1L-ZrS₂ supported on NiAl (110) by ML-r²SCAN+rVV10 with HSE06 band edges (remark: this method failed a lab check) => Schottky barrier Φ_n 0.4 eV
1L-MoSi₂N₄ supported on ZrC (100) by ML-r²SCAN+rVV10 with HSE06 band edges (remark: this method failed a lab check) => Schottky barrier Φ_n 0.2 eV
1L-ZrS₂ supported on RuAl (110) by ML-r²SCAN+rVV10 with HSE06 band edges (remark: this method failed a lab check) => Schottky barrier Φ_n 0.6 eV
1L-SnSe supported on As (0001) by ML-r²SCAN+rVV10 with HSE06 band edges (remark: this method failed a lab check) => Schottky barrier Φ_n 1.0 eV
monolayer MoS2 on ZrSiSe by ML-r²SCAN+rVV10 with HSE06 band edges (remark: this method failed a lab check) => Schottky barrier Φ_n 0.8 eV
1L-GaTe supported on AuAl₂ (111) by ML-r²SCAN+rVV10 with HSE06 band edges (remark: this method failed a lab check) => Schottky barrier Φ_n 0.6 eV
monolayer MoS2 on Mo(111) by ML-r²SCAN+rVV10 with HSE06 band edges (remark: this method failed a lab check) => Schottky barrier Φ_n 0.7 eV
1L-MoS₂ supported on Cu₃Au (111) by ML-r²SCAN+rVV10 with HSE06 band edges (remark: this method failed a lab check) => Schottky barrier Φ_n 0.5 eV
monolayer ZrS2 on Ir(110) by ML-r²SCAN+rVV10 with HSE06 band edges (remark: this method failed a lab check) => Schottky barrier Φ_n 0.7 eV
monolayer ZrSe2 on Rh(110) by ML-r²SCAN+rVV10 with HSE06 band edges (remark: this method failed a lab check) => Schottky barrier Φ_n 0.4 eV
1L-WS₂ supported on Rh (110) by ML-r²SCAN+rVV10 with HSE06 band edges (remark: this method failed a lab check) => Schottky barrier Φ_n 0.9 eV
1L-GaS supported on TaN (110) by ML-r²SCAN+rVV10 with HSE06 band edges (remark: this method failed a lab check) => Schottky barrier Φ_n 1.2 eV